Machine-learning estimates for real and hypothetical materials (not calculations).

* BaNiRuAs2 (I-4m2): ML-r2SCAN spin polarization P of the electric current 13 %
* cubic K2Ca6Cu2Ir4Rh5 (Fm-3m): ML-r2SCAN lightness (L*) 79.6
* rhombohedral NbIn6W (R3m): ML-r2SCAN maximum phonon gap 10 cm-1
* monoclinic LaWO4I (C2/m): ML-r2SCAN + SOC VB spin splitting 0.00 meV
* monoclinic NaBiGeS3 (P21/m): ML-r2SCAN+rVV10 effective hole mass along the crystallographic c axis 1.69 m_e
* cubic Y12Pt6Bi (Im-3): ML-r2SCAN resistivity–mean free path product (ρλ) 40.7 ×10⁻¹⁶ Ω m²
* monoclinic ordered Mg0.5Cd0.5F2 (C2/m): ML-r2SCAN+rVV10 predicted smallest direct band-gap energy Eg,dir 5.04 eV
* Ba10H28ClN5O11S (C2): ML-r2SCAN + SOC r²SCAN bandgap including SOC 3.58 eV
* Sc2Pd5In (I4/mmm): ML-r2SCAN daylight transmittance of a 10 nm film 16.2 %
* trigonal Sc3AsO6 (P-3m1), V_As, Δμ at the growth limit of lowest defect ΔHf: ML-r2SCAN with HSE06 band edges (remark: further charges may be stable) defect formation energy of the +1 charge state for EF at the valence band edge 2.49 eV
* hexagonal ErGa4MoW4 (P63/mmc): ML-r2SCAN (remark: 4f moments left out) site magnetic moment (max.) 0.303 μB
* tetragonal TiFe4Au4 (I4/mmm): ML-r2SCAN reflectivity for light of wavelength 633 nm 60.7 %
* triclinic Rb6Np2WF22 (P-1): ML-r2SCAN+U bandwidth of spin-wave excitations 0.42 meV
* CsKOsO4 (I-4): ML-r2SCAN E_coh 4.51 eV atom⁻¹
* orthorhombic Al4CaS7 (Pmm2): ML-r2SCAN vibrational free energy F_vib at T = 298 K 12 meV per atom
* orthorhombic CeZr2Si (Cmcm): ML-r2SCAN magnitude of the spin polarisation of the Fermi-level density of states 5.0 %